# A fitted model's guesses for known or invented materials (not simulated directly)

[ML-r2SCAN with HSE06 band edges] HfAl₃ on SiGe (001) (remark: this method failed a lab check): electron barrier = 0.5 eV
[ML-r2SCAN with HSE06 band edges] Hf₅Si₃ on Si (001), with Ag segregated at the interface (remark: this method failed a lab check): electron barrier = 0.3 eV
[ML-r2SCAN with HSE06 band edges] Ti₂Ga on CdTe (001) (remark: this method failed a lab check): electron barrier = 0.4 eV
[ML-r2SCAN with HSE06 band edges] Zr₂Cu on 4H-SiC (000-1) (remark: this method failed a lab check): electron barrier = 1.3 eV
[ML-r2SCAN with HSE06 band edges] Ti₂Ga on ZnSe (001) (remark: this method failed a lab check): electron barrier = 1.1 eV
[ML-r2SCAN with HSE06 band edges] La₂Ni₃ on H-terminated diamond (001) (remark: this method failed a lab check): electron barrier = 3.1 eV
[ML-r2SCAN with HSE06 band edges] Mo₅Si₃ on CdTe (001) (remark: this method failed a lab check): electron barrier = 0.5 eV
[ML-r2SCAN with HSE06 band edges] NbAl₃ on Si (001) (remark: this method failed a lab check): electron barrier = 0.4 eV